compound, theory, remark, ΔEv (first layer relative to the second layer) [eV]
In₀.₁₈₇₅Al₀.₈₁₂₅As₀.₀₆₂₅P₀.₉₃₇₅/AlPSb (Sb content 43.75%) heterostructure on InP(110), ML-HSE06 + spin-orbit coupling, this method failed a lab check, -0.50
AlPSb (Sb content 56.25%)/In₀.₄₃₇₅Al₀.₀₆₂₅Ga₀.₅As heterostructure on InP(001), ML-HSE06 + spin-orbit coupling, this method failed a lab check, -0.05
Al₀.₄₃₇₅In₀.₅₆₂₅As₀.₃₇₅P₀.₆₂₅/GaP heterostructure on AlAs(001), ML-HSE06 + spin-orbit coupling, this method failed a lab check, -0.15
In₀.₂₅Al₀.₇₅As₀.₄₃₇₅Sb₀.₅₆₂₅/In₀.₇₅Al₀.₂₅As₀.₆₈₇₅P₀.₃₁₂₅ heterostructure on InAs(001), ML-HSE06 + spin-orbit coupling, this method failed a lab check, 0.22
AlAs/In₀.₀₆₂₅Al₀.₄₃₇₅Ga₀.₅As₀.₈₁₂₅P₀.₁₈₇₅ heterostructure on In₀.₂₅Ga₀.₇₅As(001), ML-HSE06 + spin-orbit coupling, this method failed a lab check, -0.29
InAs0.375P0.625/In0.25Al0.75P0.4375Sb0.5625 on GaSb(001), ML-HSE06 + spin-orbit coupling, this method failed a lab check, -0.22
Al₀.₈₇₅Ga₀.₁₂₅As₀.₀₆₂₅P₀.₉₃₇₅/InGaP (In content 12.5%) heterostructure on In₀.₁₂₅Ga₀.₈₇₅P(001), ML-HSE06 + spin-orbit coupling, this method failed a lab check, -0.49
AlN/Cd0.875Mg0.125Se0.375Te0.625 on CdTe(110), ML-HSE06 + spin-orbit coupling, this method failed a lab check, -0.41
InGaAs (In content 87.5%)/In₀.₇₅Al₀.₂₅As₀.₅P₀.₅ heterostructure on AlP₀.₃₁₂₅Sb₀.₆₈₇₅(001), ML-HSE06 + spin-orbit coupling, this method failed a lab check, 0.35
MgS0.25Se0.75/In0.75Al0.25As0.0625P0.9375 on In0.0625Al0.9375As(001), ML-HSE06 + spin-orbit coupling, this method failed a lab check, -1.40
InGaAs (In content 6.25%)/In₀.₁₂₅Al₀.₇₅Ga₀.₁₂₅As heterostructure on GaSb(110), ML-HSE06 + spin-orbit coupling, this method failed a lab check, 0.38
GaP/Al0.5Ga0.5As0.75P0.25 on Al0.3125Ga0.6875P(001), ML-HSE06 + spin-orbit coupling, this method failed a lab check, -0.26
ZnO/MgZnO (Mg content 25%) heterostructure on Cd₀.₁₈₇₅Zn₀.₈₁₂₅O(0001), ML-HSE06 + spin-orbit coupling, this method failed a lab check, 0.20
AlGaAs (Al content 31.25%)/AlP heterostructure on CdS(001), ML-HSE06 + spin-orbit coupling, this method failed a lab check, 0.67
Al₀.₈₁₂₅Ga₀.₁₈₇₅As₀.₁₂₅P₀.₈₇₅/InGaP (In content 81.25%) heterostructure on GaP(001), ML-HSE06 + spin-orbit coupling, this method failed a lab check, -0.65
In₀.₆₈₇₅Al₀.₃₁₂₅As₀.₅₆₂₅Sb₀.₄₃₇₅/ZnCdTe (Zn content 81.25%) heterostructure on GaSb(001), ML-HSE06 + spin-orbit coupling, this method failed a lab check, 0.30
InAs0.1875P0.6875Sb0.125/In0.25Al0.75Sb on GaAs(001), ML-HSE06 + spin-orbit coupling, this method failed a lab check, -0.69
Al0.0625Ga0.9375As0.5P0.5/GaAs0.75P0.25 on GaAs(001), ML-HSE06 + spin-orbit coupling, this method failed a lab check, -0.11
In₀.₂₅Al₀.₁₂₅Ga₀.₆₂₅As/GaAs heterostructure on GaAs(110), ML-HSE06 + spin-orbit coupling, this method failed a lab check, 0.07
InAs/In₀.₁₈₇₅Al₀.₈₁₂₅As₀.₁₂₅Sb₀.₈₇₅ heterostructure on InAs(001), ML-HSE06 + spin-orbit coupling, this method failed a lab check, -0.28
InAlAs (In content 12.5%)/In₀.₆₂₅Al₀.₃₇₅As₀.₇₅P₀.₂₅ heterostructure on In₀.₈₇₅Al₀.₁₂₅As(001), ML-HSE06 + spin-orbit coupling, this method failed a lab check, -0.03
SiGe (Ge content 87.5%)/GeSn (Sn content 3.125%) heterostructure on Si(110), ML-HSE06 + spin-orbit coupling, this method failed a lab check, -0.21
In₀.₃₁₂₅Ga₀.₆₈₇₅As₀.₆₂₅P₀.₃₇₅/ZnCdS (Zn content 56.25%) heterostructure on GaAs(001), ML-HSE06 + spin-orbit coupling, this method failed a lab check, 1.36
InAsP (P content 56.25%)/In₀.₁₂₅Al₀.₆₈₇₅Ga₀.₁₈₇₅As₀.₆₂₅Sb₀.₃₇₅ heterostructure on InP(001), ML-HSE06 + spin-orbit coupling, this method failed a lab check, -0.22
GaP/AlAsSb (Sb content 68.75%) heterostructure on AlAs₀.₂₅Sb₀.₇₅(001), ML-HSE06 + spin-orbit coupling, this method failed a lab check, 0.06
InAlAs (In content 43.75%)/InGaAs (In content 43.75%) heterostructure on GaAs(001), ML-HSE06 + spin-orbit coupling, this method failed a lab check, -0.32
ZnCdSe (Zn content 6.25%)/AlGaSb (Al content 75%) heterostructure on InP(001), ML-HSE06 + spin-orbit coupling, this method failed a lab check, -1.39
AlGaP (Al content 81.25%)/InGaAs (In content 31.25%) heterostructure on GaP(001), ML-HSE06 + spin-orbit coupling, this method failed a lab check, -1.32
In₀.₈₇₅Al₀.₁₂₅As₀.₄₃₇₅Sb₀.₅₆₂₅/In₀.₈₇₅Al₀.₁₂₅As₀.₈₁₂₅P₀.₁₈₇₅ heterostructure on GaSb(001), ML-HSE06 + spin-orbit coupling, this method failed a lab check, 0.52
Zn₀.₁₂₅Mg₀.₈₇₅Se₀.₈₇₅Te₀.₁₂₅/In₀.₂₅Al₀.₁₈₇₅Ga₀.₅₆₂₅As heterostructure on InP(001), ML-HSE06 + spin-orbit coupling, this method failed a lab check, -1.31
Cd₀.₄₃₇₅Mg₀.₅₆₂₅S₀.₂₅Se₀.₇₅/InP heterostructure on InP(001), ML-HSE06 + spin-orbit coupling, this method failed a lab check, -0.93
Al₀.₀₆₂₅Ga₀.₉₃₇₅As₀.₁₈₇₅Sb₀.₈₁₂₅/AlAsSb (Sb content 68.75%) heterostructure on GaAs(001), ML-HSE06 + spin-orbit coupling, this method failed a lab check, 0.54